Estimated by a model fitted to DFT

At the surrogate r2SCAN level, Pt migration by the interstitial mechanism in LiTaO3 in R3c (rhombohedral, charge +2) shows a migration barrier of 2.07 eV. At the ML-estimated HSE06 level, interstitial As diffusion in orthorhombic YF₃ in Pnma (charge state +5) shows a migration barrier of 2.34 eV. According to estimated HSE06, interstitial Pd diffusion in bixbyite Sc₂O₃ in Ia3̄ (charge state +1) has a migration barrier of 1.06 eV. At the estimated HSE06 level, interstitial Au diffusion in zircon-type HfSiO₄ in I4₁/amd (charge state +3) shows a migration barrier of 0.99 eV.